Surrogate-model predictions

Formula & Space group & Case & Theory & Binding energy with the Fermi level at mid-gap [eV] \\
\hline
4H-SiC & P63mc & Mg on Si's site next to Re on Si's site & estimated HSE06 & 1.33 \\